Estimated by a model fitted to DFT

When the tetragonal TiSb₂(101)/trigonal PtSe₂(0001) interface is calculated with ML-estimated r²SCAN+rVV10, the work of separation is 0.65 J m-2.
When Mo₂N(100) (anti-anatase type) with a Pb(001) overlayer is calculated with ML-estimated r²SCAN+rVV10 (remark: this method has passed no lab check, and failed one on pairs that react), the work of separation is 1.65 J m-2.
When the cubic SrS(100)/cubic DyNiSb(110) interface is calculated with ML-estimated r²SCAN+rVV10, the work of separation is 0.84 J m-2.
We ran ML-estimated r²SCAN+rVV10 on the cubic PdGa(100)/tetragonal Ni₂B(101) interface and found that its work of separation is 3.16 J m-2.
We ran ML-estimated r²SCAN+rVV10 on I-42m Cu2CdGeTe4(110) on Aea2 Si2CN4(100) and found that its work of separation is 0.75 J m-2.
When Y₂Si₂O₇(110) (thortveitite type) with a Ga(010) overlayer is calculated with ML-estimated r²SCAN+rVV10 (remark: this method failed a lab check: a work of adhesion's change between two substrates), the work of separation is 0.73 J m-2.
We ran ML-estimated r²SCAN+rVV10 on the orthorhombic CdP₂(100)/cubic CsAu(100) interface and found that its work of separation is 0.72 J m-2.
We ran ML-estimated r²SCAN+rVV10 on the cubic TbHg(100)/cubic Cs₂ZrCl₆(100) interface (remark: this method failed a lab check: work of separation) and found that its work of separation is 0.48 J m-2.
When the cubic ZrIr₃(100)/cubic Pb(110) interface is calculated with ML-estimated r²SCAN+rVV10, the work of separation is 3.08 J m-2.
When P21/m MoTe2(001) on P63/mmc Mg(0001) is calculated with ML-estimated r²SCAN+rVV10, the work of separation is 0.68 J m-2.
When the cubic TiW(100) [bcc (100)]/tetragonal FePt(001) interface is calculated with ML-estimated r²SCAN+rVV10, the work of separation is 5.15 J m-2.
When the cubic ThP(100)/cubic NbN(100) interface is calculated with ML-estimated r²SCAN+rVV10, the work of separation is 1.43 J m-2.